Machine-learning estimates, not calculations

- Ca(100) with a VRh3(111) overlayer: ML-r²SCAN+rVV10 work of separation W_sep 2.6 J m⁻²
- Sc5Ge3(0001) with a Ti5Al2C3(0001) overlayer: ML-r²SCAN+rVV10 work of separation W_sep 3.4 J m⁻²
- YVO4(100) with a RbSmO2(0001) overlayer: ML-r²SCAN+rVV10 work of separation W_sep 0.5 J m⁻²
- MnIr(112) with a Bi(0001) overlayer: ML-r²SCAN+rVV10 work of separation W_sep 2 J m⁻²
- Pmmn Cu3Al(021) on I4/mcm Hf2Ge(101): ML-r²SCAN+rVV10 work of separation W_sep 3.3 J m⁻²
- Y2C3(100) with a Sr(10-11) overlayer: ML-r²SCAN+rVV10 work of separation W_sep 1.6 J m⁻²
- P42/mnm MoO2(100) on C2/c LaNbO4(22-1): ML-r²SCAN+rVV10 (remark: this method failed a lab check: work of separation) work of separation W_sep 1.4 J m⁻²
- HfW2(110) with a Ti2GaN(0001) overlayer: ML-r²SCAN+rVV10 work of separation W_sep 4.5 J m⁻²